Surrogate-model predictions

{"compound": "BaAg2 (011)/Mg3Nb6O11 (10-10) junction", "method": "estimated r2SCAN+rVV10", "remark": "this method failed a lab check: work of separation", "work of separation [J/m²]": 1.24}
{"compound": "Pd3B (001)/NbTe4 (110) junction", "method": "estimated r2SCAN+rVV10", "work of separation [J/m²]": 1.43}
{"compound": "R-3m PdCoO2(01-12) on P-3m1 Ac2O3(01-11)", "method": "estimated r2SCAN+rVV10", "remark": "this method failed a lab check: work of separation", "work of separation [J/m²]": 1.7}
{"compound": "SrHg (100)/Hf (10-11) junction", "method": "estimated r2SCAN+rVV10", "work of separation [J/m²]": 2.41}
{"compound": "Pd (111) bonded to caesium chloride-type RuSi (110)", "method": "estimated r2SCAN+rVV10", "remark": "this method has passed no lab check, and failed one on pairs that react", "work of separation [J/m²]": 4.1}
{"compound": "AlB2 (0001)/rhombohedral Ga2O3 (10-11) junction", "method": "estimated r2SCAN+rVV10", "remark": "this method failed a lab check: work of separation", "work of separation [J/m²]": 2.56}
{"compound": "TbMg (110)/Ta (100) junction", "method": "estimated r2SCAN+rVV10", "work of separation [J/m²]": 2.62}
{"compound": "Pd (111) bonded to B-type pentoxide-type Ta2O5 (111)", "method": "estimated r2SCAN+rVV10", "remark": "this method failed a lab check: a work of adhesion's change between two substrates", "work of separation [J/m²]": 1.08}